Estimates, from a fitted model

Columns: ML-estimated thermal conductivity [W/(m K)]; ML-estimated volume per atom [Å³ per atom]; ML-estimated heat of formation [eV/atom]; ML-estimated bulk modulus [GPa]
Mg4O16Sr4TiW2 = 2.16 12.1 -3.04 132
BiCaK (P4/nmm, No. 129) = 1.77 39 -0.81 24.0
PdRhSb = 15.3 16.4 -0.51 155
K3GaP2 = 1.65 30 -0.57 22.6
RbBa6SrNi3F21 = 1.67 15.7 -3.55 58
LaCoSeO = 2.55 18.2 -2.10 75
Li0.66InAg0.34Se2 = 1.34 26 -0.79 38.1
Cu4Sb4Ti3 = 10.0 18.3 -0.35 90
KO8P2Ta = 3.03 14.8 -2.72 28.6
GaNiS2 = 5.2 18.1 -0.69 71
GeC = 536 11.9 0.12 198
CdCl1.5F0.5 = 1.59 22 -1.59 30.5
GaS8SbTl4Zn = 0.467 26 -0.49 28.1
SbSe = 1.03 27 -0.23 39.8
Sc0.98Yb0.02BO3 = 20.5 10.1 -3.37 168
O6PdSiZn2 = 3.76 10.7 -1.81 158
Bi14Ge18KO40 = 2.49 16.5 -1.49 61
KTi2LuO6 = 2.67 11.7 -3.32 167
Na4S4Zr = 1.78 24 -1.53 27.7
AsFFeH4NO4 = 1.33 10.0 -1.14 40.3
Li4S4Zr = 2.38 18.9 -1.63 36.7
N4WZn3 = 10.8 12.4 -0.37 154
EuCo0.89Ni1.11P2 = 13.3 15.5 -0.93 75
CsI3K2 (Pnma, No. 62) = 0.94 48 -1.72 11.2
BiS3Sb = 0.79 25 -0.31 34.2
F6GaKZn = 2.70 13.5 -2.93 54
Cu3P7Sn = 3.26 17.9 -0.16 79
CuSb0.05Bi0.95S2 = 0.54 22 -0.35 52
SiTe3V = 1.43 27 -0.39 36.5
Al9C10MoSc3 = 8.3 11.6 -0.49 171
Ir0.49Cu0.51S2 = 6.7 16.8 -0.40 98
Ti0.6042Sn0.4028S2 = 3.06 21 -1.07 40.2